Surrogate-model predictions

full-Heusler Co2FeAl(110) deposited on cubic Ir(111)
functional: estimated r2SCAN+rVV10
work of separation: 5.1 J/m²

tetragonal BaS3(100) deposited on cubic AlAs(111)A
functional: estimated r2SCAN+rVV10
work of separation: 1.3 J/m²

cubic Mg2Si(111) deposited on hexagonal ZnS(0001)B
functional: estimated r2SCAN+rVV10
work of separation: 0.7 J/m²

rhombohedral PdCoO2(01-15) deposited on chalcopyrite CuAlTe2(110)
functional: estimated r2SCAN+rVV10
remark: this method failed a lab check: work of separation
work of separation: 1.6 J/m²

P63mc ZnO(0001)B on P63/mmc MoTe2(0001)
functional: estimated r2SCAN+rVV10
work of separation: 0.7 J/m²

orthorhombic ScGe(001) deposited on monoclinic CuAl(11-2)
functional: estimated r2SCAN+rVV10
work of separation: 2.3 J/m²

orthorhombic BaCeO3(001) deposited on tetragonal MgF2(100)
functional: estimated r2SCAN+rVV10
work of separation: 1.1 J/m²

cubic LaRh2(100) deposited on tetragonal Ba2HfS4(001)
functional: estimated r2SCAN+rVV10
remark: this method failed a lab check: work of separation
work of separation: 1.3 J/m²